| formula | space group | method | absorption of a small sphere in water (700 to 1350 nm) [μm²/μm³] |
|---|---|---|---|
| YNi2Ga2 | No. 15 | ML-r²SCAN | 5.87 |
| Sr3ScTi2N9 | No. 164 | ML-r²SCAN | 11.6 |
| Sc2InIrO8 | No. 65 | ML-r²SCAN | 4.51 |
| SnInTiTe3 | No. 11 | ML-r²SCAN+rVV10 | 3.77 |